Machine-learning estimates, not calculations

| Crystal | Functional | Remark | Result |
|---|---|---|---|
| Ibam SiSe2(110) on Cmcm Ta3N5(001) | ML-estimated r2SCAN+rVV10 | - | ideal work of separation (W_sep) 0.4 J/m² |
| Pmmn Cu3Sn(001) on R-3m Bi2Se3(0001) | ML-estimated r2SCAN+rVV10 | this method failed a lab check: work of separation | ideal work of separation (W_sep) 0.38 J/m² |
| Ir4Si5(10-1) (P21/m)/TiAl(101) (P4/mmm) stack | ML-estimated r2SCAN+rVV10 | - | ideal work of separation (W_sep) 3.65 J/m² |
| YSb(100) (Fm-3m)/Rh(111) (Fm-3m) stack | ML-estimated r2SCAN+rVV10 | - | ideal work of separation (W_sep) 2.74 J/m² |
| Pd3S(111) (Cmcm)/HfTe3(001) (P21/m) stack | ML-estimated r2SCAN+rVV10 | - | ideal work of separation (W_sep) 1.42 J/m² |
| film of Hf(0001) on WSi-terminated W5Si3-type W5Si3(110) | ML-estimated r2SCAN+rVV10 | this method has passed no lab check, and failed one on pairs that react | separation work 4.4 J/m² |
| film of Ir(001) on rock salt-type CaO(110) | ML-estimated r2SCAN+rVV10 | this method failed a lab check: a work of adhesion's change between two substrates | separation work 2 J/m² |
| LuRh2(111) (Fd-3m)/TaAs2(20-1) (C2/m) stack | ML-estimated r2SCAN+rVV10 | - | ideal work of separation (W_sep) 2.97 J/m² |
| C2/m BiSe2(100) on P42/mnm MgF2(110) | ML-estimated r2SCAN+rVV10 | - | ideal work of separation (W_sep) 0.38 J/m² |
| AuZn(100) (Pm-3m)/GaP(110) (F-43m) stack | ML-estimated r2SCAN+rVV10 | this method failed a lab check: work of separation | ideal work of separation (W_sep) 1.54 J/m² |
| P63/mmc V2GaC(0001) on Fm-3m ScSb(100) | ML-estimated r2SCAN+rVV10 | - | ideal work of separation (W_sep) 2.98 J/m² |
| V3Ge(111) (Pm-3n)/TaTe2(20-1) (C2/m) stack | ML-estimated r2SCAN+rVV10 | - | ideal work of separation (W_sep) 2.23 J/m² |
| YPt2(110) (Fd-3m)/Nb3Pt(110) (Pm-3n) stack | ML-estimated r2SCAN+rVV10 | - | ideal work of separation (W_sep) 4.81 J/m² |
| film of Rh(001) on SiO2(100) (rutile type) | ML-estimated r2SCAN+rVV10 | this method failed a lab check: a work of adhesion's change between two substrates | separation work 0.51 J/m² |
| Ir3Si4(100) (Pnma)/CuTe(001) (Pmmn) stack | ML-estimated r2SCAN+rVV10 | - | ideal work of separation (W_sep) 0.84 J/m² |
| ScB12(110) (Fm-3m)/InSb(110) (F-43m) stack | ML-estimated r2SCAN+rVV10 | this method failed a lab check: work of separation | ideal work of separation (W_sep) 1.58 J/m² |
| Ag(001) on SrO(110) (rock salt structure) | ML-estimated r2SCAN+rVV10 | this method failed a lab check: a work of adhesion's change between two substrates | separation work 0.99 J/m² |
| film of Y(0001) on B-terminated aluminium diboride-type MgB2(10−14) | ML-estimated r2SCAN+rVV10 | this method has passed no lab check, and failed one on pairs that react | separation work 2.87 J/m² |
| Ta5N6(0001) (P63/mcm)/PdGe(101) (Pnma) stack | ML-estimated r2SCAN+rVV10 | - | ideal work of separation (W_sep) 2.82 J/m² |
| Sc5Si3(0001) (P63/mcm)/Co2MnSi(111) (Fm-3m) stack | ML-estimated r2SCAN+rVV10 | - | ideal work of separation (W_sep) 3.92 J/m² |
| Cu(110) (Fm-3m)/InOF(101) (Fddd) stack | ML-estimated r2SCAN+rVV10 | this method failed a lab check: work of separation | ideal work of separation (W_sep) 1.3 J/m² |
| film of Al(001) on MnP-type PdSi(011) | ML-estimated r2SCAN+rVV10 | this method has passed no lab check, and failed one on pairs that react | separation work 2.25 J/m² |
| AgAlTe2(110) (I-42d)/CuSbS2(100) (Pnma) stack | ML-estimated r2SCAN+rVV10 | - | ideal work of separation (W_sep) 0.4 J/m² |
| film of TiN(001) on berlinite-type GaPO4(01−12) | ML-estimated r2SCAN+rVV10 | this method failed a lab check: a work of adhesion's change between two substrates | separation work 0.81 J/m² |
| Rb2SnCl6(111) (Fm-3m)/SrIn2P2(0001) (P63/mmc) stack | ML-estimated r2SCAN+rVV10 | - | ideal work of separation (W_sep) 1.04 J/m² |
| Co2MnSi(111) (Fm-3m)/NiB(110) (Cmcm) stack | ML-estimated r2SCAN+rVV10 | - | ideal work of separation (W_sep) 4.09 J/m² |
| SrHfO3(001) (Pnma)/VFeSb(110) (F-43m) stack | ML-estimated r2SCAN+rVV10 | - | ideal work of separation (W_sep) 2.19 J/m² |
| TaTe4(100) (P4/mcc)/RhSi(100) (P213) stack | ML-estimated r2SCAN+rVV10 | - | ideal work of separation (W_sep) 0.98 J/m² |
| C(0001) (P63/mmc)/FeSi(110) (P213) stack | ML-estimated r2SCAN+rVV10 | this method failed a lab check: work of separation | ideal work of separation (W_sep) 0.3 J/m² |
| BaPd(010) (Cmcm)/In(110) (I4/mmm) stack | ML-estimated r2SCAN+rVV10 | - | ideal work of separation (W_sep) 1.27 J/m² |
| W(111) (Pm-3n)/TbHg(100) (Pm-3m) stack | ML-estimated r2SCAN+rVV10 | - | ideal work of separation (W_sep) 4 J/m² |
| HfIr3(110) (Pm-3m)/Bi2In4S9(001) (P21/m) stack | ML-estimated r2SCAN+rVV10 | this method failed a lab check: work of separation | ideal work of separation (W_sep) 2.84 J/m² |